Approximate values: calculated results with some random noise added.

We consider vacancy-assisted diffusion of substitutional tungsten on nickel sites in fcc Ni (Fm-3m, #225), for which the approximate r²SCAN solute-vacancy binding energy (positive if they attract) is 0.19 eV.
The approximate r²SCAN value of the solute-vacancy binding energy (positive if they attract) for vacancy-assisted diffusion of substitutional tantalum on tungsten sites in bcc W (Im-3m, #229) is about -0.03 eV.
The solute-vacancy binding energy (positive if they attract) obtained with approximate r²SCAN for vacancy-assisted diffusion of substitutional zirconium on titanium sites in hcp Ti (P6_3/mmc, #194) is about 0.20 eV.
Density functional theory with approximate r²SCAN puts the solute-vacancy binding energy (positive if they attract) for vacancy-assisted diffusion of substitutional tin on silver sites in fcc Ag (Fm-3m, #225) at 0.2 eV.
In the approximate r²SCAN description of vacancy-assisted diffusion of substitutional copper on rhodium sites in fcc Rh (Fm-3m, #225), the solute-vacancy binding energy (positive if they attract) is -0.1 eV.
The short answer is that the approximate r²SCAN solute-vacancy binding energy (positive if they attract) for vacancy-assisted diffusion of substitutional chromium on tungsten sites in bcc W (Im-3m, #229) (remark: The final single points moved r2SCAN's barrier by +0.25 eV, so it depends on the k-points, or on which electronic state a run finds) is 0.08 eV.
Question: For vacancy-assisted diffusion of substitutional aluminum on molybdenum sites in bcc Mo (Im-3m, #229), what is the solute-vacancy binding energy (positive if they attract) in approximate r²SCAN? Answer: about 0.12 eV.
The entry for Sn migration by the vacancy mechanism in W (Im-3m, bcc, on W's site, paired with a vacancy of W) records the approximate r²SCAN solute-vacancy binding energy (positive if they attract) as about 0.97 eV.
This section concerns Mg migration by the vacancy mechanism in Ru (P63/mmc, hcp, on Ru's site, paired with a vacancy of Ru), whose solute-vacancy binding energy (positive if they attract) in approximate r²SCAN is 0.3 eV.
Method: approximate r²SCAN; property: solute-vacancy binding energy (positive if they attract); structure: Zn migration by the vacancy mechanism in Pt (Fm-3m, fcc, on Pt's site, paired with a vacancy of Pt); value: about 0.0 eV.
As for vacancy-assisted diffusion of substitutional copper on platinum sites in fcc Pt (Fm-3m, #225), the solute-vacancy binding energy (positive if they attract) with approximate r²SCAN comes out at -0.1 eV.
When vacancy-assisted diffusion of substitutional nickel on molybdenum sites in bcc Mo (Im-3m, #229) is treated with approximate r²SCAN, the solute-vacancy binding energy (positive if they attract) is about 0.23 eV.
Note that the approximate r²SCAN solute-vacancy binding energy (positive if they attract) for vacancy-assisted diffusion of substitutional tungsten on niobium sites in bcc Nb (Im-3m, #229) is 0.07 eV.
As for Mn migration by the vacancy mechanism in Ir (Fm-3m, fcc, on Ir's site, paired with a vacancy of Ir), the solute-vacancy binding energy (positive if they attract) with approximate r²SCAN comes out at about -0.1 eV.
For Re migration by the vacancy mechanism in Ni (Fm-3m, fcc, on Ni's site, paired with a vacancy of Ni), the approximate r²SCAN solute-vacancy binding energy (positive if they attract) is 0.11 eV.
When vacancy-assisted diffusion of substitutional cobalt on silver sites in fcc Ag (Fm-3m, #225) is treated with approximate r²SCAN, the solute-vacancy binding energy (positive if they attract) is about 0.10 eV.
Property: solute-vacancy binding energy (positive if they attract); system: vacancy-assisted diffusion of substitutional rhenium on tungsten sites in bcc W (Im-3m, #229) (remark: The final single points moved r2SCAN's barrier by +0.27 eV, so it depends on the k-points, or on which electronic state a run finds); approximate r²SCAN value: about 0.18 eV.
